Estimated by a model fitted to DFT

ML-predicted HSE06 run on baddeleyite-type HfO2, Ta on Hf's site next to Ti on Hf's site finished: binding energy (positive if they attract) (Ta_Hf(-1) + Ti_Hf(-1) → Ta_Hf–Ti_Hf(-2)) = 0.01 eV
ML-HSE06 run on 4H-SiC, chlorine atom occupying a carbon site paired with an extra, interstitial nickel atom (remark: shallow levels aren't counted) finished: transition level above valence band (+3/+2) = 1.11 eV
ML-predicted HSE06 run on monoclinic ZrO2 (P21/c), Co_i-F_i pair (remark: shallow levels aren't counted) finished: ε(-1/-2) referenced to the valence band edge = 4.96 eV
ML-predicted HSE06 run on wurtzite AlN (P63mc), substitutional Hf on the Al site adjacent to the P_N substitutional defect finished: charge-conserving binding energy for Hf_Al(+1) + P_N(+1) → Hf_Al–P_N(+2) = -0.53 eV
ML-predicted HSE06 run on θ-Al2O3, I atom occupying an O site next to a Re_Al substitution (remark: shallow levels aren't counted) finished: transition level above valence band (0/-1) = 6.2 eV